Estimated by a model fitted to DFT

{"compound": "Zr5Si3(0001) (P63/mcm)/Rh(110) (Fm-3m) interface", "method": "estimated r²SCAN+rVV10", "separation work [J/m²]": 5.77}
{"compound": "Pm-3m ErMg(100) on P-3m1 CaCd2As2(0001)", "method": "estimated r²SCAN+rVV10", "remark": "this method failed a lab check: work of separation", "separation work [J/m²]": 2}
{"compound": "Pd(100) (Fm-3m)/Cu2CdSiTe4(103) (I-42m) interface", "method": "estimated r²SCAN+rVV10", "remark": "this method failed a lab check: work of separation", "separation work [J/m²]": 2.57}
{"compound": "HfSi2(021) (Cmcm)/Zr5Al3C(10-10) (P63/mcm) interface", "method": "estimated r²SCAN+rVV10", "separation work [J/m²]": 3.19}
{"compound": "Tm(10-11) (P63/mmc)/Sm(0001) (P63/mmc) interface", "method": "estimated r²SCAN+rVV10", "separation work [J/m²]": 2.15}
{"compound": "MoSi2(001) (I4/mmm)/NaYS2(10-14) (R-3m) interface", "method": "estimated r²SCAN+rVV10", "remark": "this method failed a lab check: work of separation", "separation work [J/m²]": 0.74}
{"compound": "LaPt2(111) (Fd-3m)/ScSe(100) (Fm-3m) interface", "method": "estimated r²SCAN+rVV10", "separation work [J/m²]": 1.46}
{"compound": "ZrH2(112) (I4/mmm)/Mo5Si3(101) (I4/mcm) interface", "method": "estimated r²SCAN+rVV10", "separation work [J/m²]": 3.38}
{"compound": "La(0001) (P63/mmc)/TaB(111) (Cmcm) interface", "method": "estimated r²SCAN+rVV10", "separation work [J/m²]": 3.02}
{"compound": "Yb(100) (Fm-3m)/IrGe(001) (Pnma) interface", "method": "estimated r²SCAN+rVV10", "separation work [J/m²]": 3.02}
{"compound": "FeNi(001) (P4/mmm)/C(111) (Fd-3m) interface", "method": "estimated r²SCAN+rVV10", "remark": "this method failed a lab check: work of separation", "separation work [J/m²]": 4.92}
{"compound": "ZrH2(101) (I4/mmm)/Ti(0001) (P63/mmc) interface", "method": "estimated r²SCAN+rVV10", "separation work [J/m²]": 3.26}
{"compound": "Pd(100) (Fm-3m)/W2C(010) (Pbcn) interface", "method": "estimated r²SCAN+rVV10", "separation work [J/m²]": 4.67}
{"compound": "TiSi(210) (Pnma)/Ag(111) (Fm-3m) interface", "method": "estimated r²SCAN+rVV10", "separation work [J/m²]": 2.01}
{"compound": "I4/mmm TiH2(101) on Pm-3m CuAu3(110)", "method": "estimated r²SCAN+rVV10", "separation work [J/m²]": 1.99}
{"compound": "La(0001) (P63/mmc)/Pt5Se4(001) (P21/c) interface", "method": "estimated r²SCAN+rVV10", "separation work [J/m²]": 2.74}
{"compound": "Fm-3m Pt(110) on P42/mnm MgH2(110)", "method": "estimated r²SCAN+rVV10", "remark": "this method failed a lab check: work of separation", "separation work [J/m²]": 2.72}
{"compound": "Ru(0001) (P63/mmc)/TiNiSn(110) (F-43m) interface", "method": "estimated r²SCAN+rVV10", "remark": "this method failed a lab check: work of separation", "separation work [J/m²]": 4.3}
{"compound": "HoTl(100) (Pm-3m)/Ba3P4(110) (Fdd2) interface", "method": "estimated r²SCAN+rVV10", "remark": "this method failed a lab check: work of separation", "separation work [J/m²]": 1.82}
{"compound": "NdSb(100) (Fm-3m)/TiAl(110) (P4/mmm) interface", "method": "estimated r²SCAN+rVV10", "separation work [J/m²]": 1.6}
{"compound": "Sr2Sn(001) (Pnma)/InP(100) (F-43m) interface", "method": "estimated r²SCAN+rVV10", "separation work [J/m²]": 1.27}
{"compound": "Pnnm Zr2Se(010) on P63/mmc AuSn(10-10)", "method": "estimated r²SCAN+rVV10", "separation work [J/m²]": 2.13}
{"compound": "P63/mmc Ru(0001) on R-3m Ca2Pt3O8(0001)", "method": "estimated r²SCAN+rVV10", "remark": "this method failed a lab check: work of separation", "separation work [J/m²]": 0.79}
{"compound": "Li2ZrF6(10-10) (P-31m)/KErTe2(10-14) (R-3m) interface", "method": "estimated r²SCAN+rVV10", "separation work [J/m²]": 0.51}
{"compound": "Ni3B(001) (Pnma)/ThIr5(10-10) (P6/mmm) interface", "method": "estimated r²SCAN+rVV10", "separation work [J/m²]": 4.61}
{"compound": "P63/mmc Cr2AlC(10-10) on P4/mmm PdHg(101)", "method": "estimated r²SCAN+rVV10", "separation work [J/m²]": 1.79}
{"compound": "Rh(111) on NiSi2(110) (fluorite structure)", "method": "estimated r²SCAN+rVV10", "remark": "this method has passed no lab check, and failed one on pairs that react", "ideal work of separation (W_sep) [J/m²]": 4.55}
{"compound": "AgYTe2(001) (P-421m)/Cs2PbCl6(100) (Fm-3m) interface", "method": "estimated r²SCAN+rVV10", "separation work [J/m²]": 0.41}
{"compound": "Zr3Te(101) (I-4)/Hf(10-11) (P63/mmc) interface", "method": "estimated r²SCAN+rVV10", "separation work [J/m²]": 2.93}
{"compound": "Pnma MoGe2(100) on Pm-3m Ca3PN(100)", "method": "estimated r²SCAN+rVV10", "remark": "this method failed a lab check: work of separation", "separation work [J/m²]": 1.87}
{"compound": "W(100) (Im-3m)/Co2FeAl(100) (Fm-3m) interface", "method": "estimated r²SCAN+rVV10", "separation work [J/m²]": 5.01}
{"compound": "Pb(100) (Fm-3m)/Cu2HgSiTe4(103) (I-42m) interface", "method": "estimated r²SCAN+rVV10", "remark": "this method failed a lab check: work of separation", "separation work [J/m²]": 0.64}